Machine-learning estimates, not calculations

formula  symmetry  system  functional  remark  result
c-silicon  -  substitutional Se atom next to Cu in an interstitial position  ML-predicted hybrid DFT (HSE06)  shallow levels aren't counted  transition level ε(+2/+1) measured down from the CBM 1.03 eV
α-Al2O3  R-3c  Li on Al's site next to S on O's site  surrogate hybrid DFT (HSE06)  shallow levels aren't counted  transition level ε(+4/+3) measured down from the CBM 6.93 eV
cubic BAs  F-43m  Be on B's site next to Nb on B's site  ML-predicted hybrid DFT (HSE06)  shallow levels aren't counted  transition level ε(+1/0) measured down from the CBM 0.9 eV
hexagonal lanthanum oxide  P-3m1, #164  Si at the La position next to Sn at the La position  estimated hybrid DFT (HSE06)  shallow levels aren't counted  transition level ε(+2/0) measured down from the CBM 1.8 eV
4H-silicon carbide  -  Be at the C position next to F in an interstitial position  estimated hybrid DFT (HSE06)  shallow levels aren't counted  transition level ε(+1/0) measured down from the CBM 2.12 eV
ordered Hf0.5Zr0.5O2  Pc, #7  Ge at the Zr position next to K at the Hf position, alloy in an ordered configuration  ML-predicted hybrid DFT (HSE06)  shallow levels aren't counted  transition level ε(-3/-5) measured down from the CBM 0.82 eV
carbon (C)  Fd-3m, #227  substitutional S atom next to Cr in an interstitial position  surrogate hybrid DFT (HSE06)  shallow levels aren't counted  transition level ε(0/-1) measured down from the CBM 0.5 eV
α-quartz SiO2  P3221  Y on Si's site next to interstitial N  ML-hybrid DFT (HSE06)  shallow levels aren't counted  transition level ε(-1/-2) measured down from the CBM 2.42 eV